Estimated by a model fitted to DFT

According to surrogate HSE06, Sn diffusing interstitially in zinc-blende ZnS (space group F-43m, #216) (doubly positive) has a migration barrier of 1.03 eV.
At the ML-r2SCAN level, Al migration by the interstitial mechanism in ZrO2 (space group P21/c) (monoclinic, charge +1) shows a migration barrier of 2.43 eV.
At the surrogate HSE06 level, Ti diffusing interstitially in 4H-silicon carbide (space group P6₃mc, #186) (net charge 0) shows a migration barrier of 2.69 eV.
According to surrogate HSE06, Ta diffusing interstitially in corundum aluminium oxide (space group R-3c, #167) (singly positive) has a migration barrier of 2.94 eV.